CdBe3S4 [R3m] was studied in ML-r2SCAN+D4, where its net spin moment equals 0.00 μB/atom.
Within ML-r2SCAN + SOC, HfNb2O7 [P21/c] is found to have an electronic band gap at the r2SCAN+SOC level of 3.3 eV.
Within ML-r2SCAN shifted to the HSE06 gap, K2Rb2Rh3F13 [P-1] is found to have a refractive index extrapolated to infinite wavelength of 1.6.
Sr3Mg4Sc13Ag [Cmcm] was studied in ML-DFT-r2SCAN, where its L* equals 79.
Within ML-DFT-r2SCAN, a neutral missing As atom (VAs) in TiNb7As12 [Pm] is found to have a ΔM_tot per vacancy of 0.00 μ_B.
CsInS2 [Pm-3m] was studied in ML-r2SCAN+rVV10, where its DOS-weighted average phonon frequency ω_av equals 145 cm⁻¹.
Within ML-r2SCAN+rVV10 and r2SCAN, Au3VSe4 [P-43m] is found to have a largest squared electromechanical coupling coefficient for thickness vibration of 1.1 %.
Within ML-DFT-r2SCAN, BaNa2AlZn3Te3Pt [P4/nmm] is found to have a hyperbolic window width of 0.60 eV.
Cs3Ba2PaSe6 [C2/m] was studied in ML-r2SCAN+rVV10, where its DOS-weighted average phonon frequency ω_av equals 96 cm⁻¹.
Within ML-DFT-r2SCAN, Zr30In4BCS18 [P31m] is found to have a DOS(E_F) of 0.38 per eV per atom.
Within ML-DFT-r2SCAN, Er5Bi [P-62m] is found to have an ε_1 at 633 nm of 2.
AgAl5Se8 [P-42m] was studied in ML-r2SCAN+rVV10, where its F_vib(100 K) equals 32 meV atom⁻¹.
FeCu [Cmcm] was studied in ML-DFT-r2SCAN, where its smallest principal Drude plasma energy ħω_p equals 6.0 eV.
C12H18Au2CuN6 [P21] was studied in ML-r2SCAN+rVV10, where its m*_DOS,h equals 7 m0.
Within ML-DFT-r2SCAN, La5Au2Al [I4/mcm] is found to have a cohesive energy per atom with spin-orbit coupling (SOC) of 4.3 eV per atom.
Within ML-DFT-r2SCAN, ZrCuGa [I4/mmm] is found to have an ε″ (interband, 2 eV) of 15.